Task: estimate the ML-r2SCAN+rVV10 result for a-La0.49Si0.26Ti0.25O1.528N0.151 (remark: a learned potential made the glass).
Answer: density 5.0 g/cm³

Q: What does ML-r2SCAN with HSE06 band edges give for C on B's site in C8H15B9O2Ru (space group P21) (remark: further charges may be stable)?
A: The transition level above valence band (+1/0) is 2.2 eV.

Q: What does ML-DFT (r2SCAN) give for scheelite-type hafnium germanate(121) surface?
A: The ionization energy is 7.3 eV.

Q: What does ML-r2SCAN+rVV10 give for CsHIBr (space group Pm) (remark: without LO-TO splitting)?
A: The highest zone-center phonon frequency is 1349 cm-1.

Task: estimate the ML-DFT (r2SCAN) result for Ag16YCaGe8 (space group P2/m).
Answer: estimated band gap 0.0 eV

Task: estimate the ML-DFT (r2SCAN) result for In4Ga2S3N3 (space group Cc).
Answer: formation energy -0.4 eV/atom

Q: What does ML-DD-RSH-CAM give for a Co_As center in gallium arsenide (space group F-43m) (remark: further charges may be stable)?
A: The transition level above valence band (+1/0) is 0.0 eV.

Q: What does ML-DFT-PBEsol give for NiAl2Ca6N3 (space group P4_2/mmc)?
A: The shear modulus is 40 GPa.

Q: What does ML-r2SCAN+rVV10 give for BeS(110) on a CuGaO2(01-12) substrate (remark: this method failed a lab check)?
A: The work of separation is 0.7 J/m².

Q: What does ML-DFT (r2SCAN) give for W4Ta2Tm (space group P-6) (remark: 4f levels left out)?
A: The estimated band gap is 0.0 eV.

Task: estimate the ML-r2SCAN+rVV10 result for As2TeS (space group Imm2).
Answer: formation energy 0.1 eV/atom

Task: estimate the ML-DFT (r2SCAN) result for Cr3Tc(101) surface (space group Pmma).
Answer: work function 4.1 eV

Q: What does ML-DFT (r2SCAN) give for Li2PdH3 (space group Fm-3)?
A: The formation energy is -0.4 eV/atom.

Q: What does ML-r2SCAN+rVV10 give for Cs2AlSi2Bi2Pd2 (space group P-3m1)?
A: The plasma frequency is 3.8 eV.

Q: What does ML-r2SCAN+rVV10 give for C15H13ClN4O (space group P-1)?
A: The mean electron effective mass is 7 m_e.

Task: estimate the ML-r2SCAN+rVV10 with HSE06 band edges result for a K2SnCl6(110)/Ba3MgNb2O9(11-20) stack.
Answer: valence offset (film less substrate) -1.4 eV